Estimated by a model fitted to DFT

hexagonal LiPd(10-10) on top of γ′-Cu3Al(100); ML-predicted r²SCAN+rVV10; work of separation 3.3 J/m²
rhombohedral KNdS2(0001) on top of zinc-blende BeTe(111)B; ML-predicted r²SCAN+rVV10; work of separation 0.5 J/m²
orthorhombic BaPd(010) on top of tetragonal Mo3B2(110); ML-predicted r²SCAN+rVV10; work of separation 1.7 J/m²
orthorhombic CaAg(010) on top of fcc Pt(111); ML-predicted r²SCAN+rVV10; work of separation 3.1 J/m²